Surrogate-model predictions

We ran surrogate r2SCAN+rVV10 on NdPt2 (100) covered by Pd7Se2 (001) and found that its W_sep is 3.34 J/m2.